Learned estimates of DFT results for known or invented materials

ML-r2SCAN+rVV10 gives the orthorhombic ordered Zn0.25Cd0.75S(120) surface (space group Pmn21) a surface formation energy of 0.5 J m-2.